Surrogate-model predictions for known or invented materials (not simulated directly).

W substituting for Nb (WNb) in KNb$_3$O$_8$ (space group No. 63) (in the growth environment that most promotes this defect) was studied in ML-r2SCAN with HSE06 band edges (remark: further charges may be stable), where its defect formation energy of the -1 charge state for E$_F$ at the valence band edge equals 4.66 eV.
Ta5Cu4Ir (space group P4/mmm) was studied in ML-r²SCAN, where its max. plasma freq. equals 5.40 eV.
Within ML-r2SCAN+rVV10, V$_5$Mo$_4$Ni (space group No. 123) is found to have an absolute value of the spin polarization at E$_F$ of 3.1 %.
CrSnF7 (space group C2221) was studied in ML-r2SCAN+U shifted to the HSE06 gap, where its absorption threshold for vertical transitions at α = 10 μm⁻¹ equals 6.72 eV.
Within ML-r2SCAN+rVV10 with HSE06 band edges, orthorhombic La$_4$O$_4$Se$_3$ (110) on an orthorhombic SnWO$_4$ (010) substrate is found to have a conduction band offset ΔE$_c$ (positive if lower in the substrate) of 0.67 eV.
ullmannite-type PdSbTe was studied in ML-r²SCAN, where its highest phonon frequency ω$_{max}$ equals 175 cm^-1.
A (111) slab of SrCr$_2$O$_4$ (space group No. 227) was studied in ML-r²SCAN, where its energy of occupied surface states above the valence band maximum equals 0.420 eV.
a hexagonal Nd (0001)/tetragonal MoO$_2$ (101) junction was studied in ML-r2SCAN+rVV10, where its work function of the film minus that of the substrate equals -0.28 eV.
Ca$_4$PAsO (space group No. 107) was studied in ML-r2SCAN+rVV10 and r2SCAN, where its largest thin-film piezoelectric coefficient e$_{31}$,f equals 0.38 C/m².
Within ML-r2SCAN+rVV10, FrLiCN$_2$ (space group No. 129) is found to have a calculated density of 4.94 g/cm³.
Nb$_4$In$_6$CoCu (space group No. 191) was studied in ML-r²SCAN, where its cohesive energy of the solid equals 4.08 eV per atom.
Within ML-r²SCAN, H16C10S2BrNO2 (space group P-1) is found to have a r2SCAN gap without SOC of 3.09 eV.
LaAl3Ge3 (space group R-3) was studied in ML-r²SCAN, where its cohesive energy of the solid equals 4.15 eV per atom.
Within ML-r2SCAN+U, SrNd$_2$Mn$_2$O$_7$ (space group No. 139) is found to have an imaginary dielectric function ε$_2$ (interband only) at 2 eV of 1.56.
Within ML-r²SCAN, ordered Ba$_2$ZnCu$_3$As$_{3.5}$P$_{0.5}$ (space group No. 11) is found to have a reflectance dip wavelength of 681 nm.
ordered Rb$_{1.5}$Na$_{0.5}$ZnCl$_4$ (space group No. 164) was studied in ML-r2SCAN+rVV10, where its m$_e$* (∥ ab) equals 0.44 mₑ.
Within ML-r2SCAN with HSE06's shift, amorphous Hf76Si13La11 oxide (remark: a learned potential made the glass; this method failed a lab check) is found to have a n(633 nm) of 2.010.
Ni$_3$Co (space group No. 51) was studied in ML-r²SCAN, where its bulk-to-shear modulus ratio equals 2.12.
Within ML-r²SCAN, Sr$_7$MnCr$_{14}$O$_{51}$ (space group No. 15) is found to have a cohesive energy of the solid of 5.15 eV per atom.
InI$_2$ (space group No. 52) was studied in ML-r2SCAN+rVV10 shifted to the HSE06 gap, where its birefringence at 589 nm equals 0.095.
Within ML-r2SCAN shifted to the HSE06 gap, Bi$_2$SeF$_4$ (space group No. 136) is found to have an ideal solar cell efficiency for a 0.5 μm thick absorber with direct absorption only of 14.7 %.
H in an interstitial position ($\mathrm{H_{i}}$) in HgP$_2$ (space group No. 33) (in the growth environment that most promotes this defect) was studied in ML-r2SCAN with HSE06 band edges (remark: further charges may be stable), where its defect formation energy of the 0 charge state for E$_F$ at the valence band edge equals 2.15 eV.
Within ML-HSE, NbSbO4 (space group Pnna) is found to have an electronic part of the polarisability (α$_{el}$) of 11.5 Å³ per formula unit.
Within ML-r²SCAN, MgCo$_4$Zn$_2$Ga$_2$ (space group No. 12) is found to have an interconnect figure of merit ρλ of 18.5 ×10⁻¹⁶ Ω m².